Estimates, from a fitted model

# ML-estimated band gap [eV]; ML-estimated Debye characteristic temperature [K]; ML-estimated volume per atom [Å^3]
LiGdBr₀.₁Cl₃.₉: 5.77, 233, 23.0
trigonal Zr₀.₉₆₀₃Hf₀.₀₀₉₇Se₂ (P-3m1): 1.11, 219, 25.1
La0.99Ce0.01Br2.25I0.75: 4.43, 166, 33.1
SeO: 3.07, 189, 18.76
SnCsAsS₅: 2.26, 185, 28.5
Os0.1Ru0.9AsS: 1.08, 478, 15.96
PdK₂I₄: 1.32, 119, 41.8
WCeO₄F: 3.00, 342, 13.75
IrDy₃O₃F₇: 1.87, 318, 12.59
SrLi₂Ta₁.₉₄Nb₀.₀₆O₇: 3.83, 473, 11.82
In₁₃P₁₀N₃: 0.86, 303, 22.9
O₄Pr₄Se₄Ti: 0.42, 273, 20.4
InHoO₃: 3.72, 407, 13.90
Sr2Sm0.66Dy0.34NbO6: 3.96, 433, 14.37
SSi: 1.66, 334, 21.6
trigonal ReK₃O₅ (P3₁): 3.25, 253, 17.36
CdSmPO: 1.98, 321, 18.90
AlFeSi₃PbO₁₀: 3.43, 446, 13.33
orthorhombic CdSrGeSe₄ (Ama2): 2.48, 202, 27.6
Sr₂CuAs₂O₈: 2.91, 346, 15.08
Sn2Bi2Te4Se (R-3m): 0.34, 163, 31.5
LuV2BiO8: 2.59, 343, 13.47
YbCl₀.₅F₂.₅: 4.65, 331, 13.42
Al₀.₁₅Ga₀.₈₅Sb: 0.89, 273, 28.6